These calculated values have been blurred a little, so none is exact.

Approximate PBE0 binding energy Eb for (V_O–V_O)•• from V_O• + V_O• (energy released on pairing) for the O vacancy next to the O vacancy in rutile SnO₂: 1.49 eV.
Method: approximate r2SCAN; property: metastable trap level Et − Ev (+1/0); structure: Se replacing As next to Si replacing Ga in zinc-blende GaAs (F4̄3m); value: 0.85 eV.
Within approximate r2SCAN, the binding energy Eb for (Y_Ca–V_F)•• from Y_Ca• + V_F• (energy released on pairing) for Y replacing Ca next to the F vacancy in fluorite CaF₂ comes to about -0.6 eV.
Result for N replacing P next to Zn replacing In in cubic InP (F4̄3m), approximate r2SCAN level, binding energy Eb for (N_P–Zn_In)′ from N_P× + Zn_In′ (energy released on pairing): -0.32 eV.
The approximate HSE06 value of the interface segregation energy with respect to a bulk-like site in GaSb for InAs on (001) GaSb with N substitution for Sb at the interface (1.33×10¹⁴ per cm²) is about -0.33 eV.
[approximate r2SCAN+rVV10 with HSE06 band edges] The electron barrier from BiITe into LaOCl for a vertical LaOCl/BiITe heterostructure of monolayers is 2.73 eV.
If you need the binding energy Eb for (C_Al–Ti_Al)•• from C_Al• + Ti_Al• (energy released on pairing) for C replacing Al next to Ti replacing Al in corundum (Al₂O₃), approximate HSE06 gives about 0.60 eV.
Note on Hᵢ migration in bulk 2H-MoS₂ (q = -1): Em in the (0 0 1) plane with approximate r2SCAN is about 0.30 eV.
This section concerns the Ru(Sc) alloy at 600 K, whose Gibbs energy of GB segregation in approximate r2SCAN is about -0.4 eV.
Modelling I4₁/amd BaCu₂O₂(100) contacted by I4/mcm TiSb₂(110) (remark: this method failed a lab check: a barrier's change between two metals on one substrate) with approximate r2SCAN+rVV10 with HSE06 band edges, one finds that the Schottky barrier height for holes is 1.9 eV.
Estimated Em in the (0 0 1) plane for migration of the Zn_La–V_La pair in hexagonal La₂O₃ (q = -4) (remark: The guest and the vacancy have formal charges of one sign, so they may repel, and be kept together only by the definition) (approximate r2SCAN): 1.70 eV.
